Estimates, from a fitted model

compound | ML-estimated a lattice parameter [nm]
CaF4Rh2Se2 [I4/mmm, tetragonal] 0.6065
HgO4Tm2 [Fd-3m, cubic] 0.923
Ir3Rh4Sn13 [Pm-3n, cubic] 0.650
Cu8.996Pd1.04Sn2.9344P0.0296 [P63/m, hexagonal] 0.790
Ti0.47Sc0.53N [Fm-3m, cubic] 0.3988
Mn0.99Fe0.01 [Im-3m, cubic] 0.4985
I6Na2Pt [Fm-3m, cubic] 0.894
O4TbW [Fm-3m, cubic] 0.650
I6Rb2Si [Fm-3m, cubic] 1.123
O5PdSrTb2 [P4/mbm, tetragonal] 0.674
Fe2.6Ga0.4O4 [Fd-3m] 0.840
ordered FeSi1.25Sn1.75 [I4/mmm, tetragonal] 0.712
HMgNaO2 [I4/mmm, tetragonal] 0.3306
Fe2Pd2Sm [I4/mmm, tetragonal] 0.4408
NaO12Se2V3 [P63] 0.777
MoHg(SeCN)4 [I-4] 1.235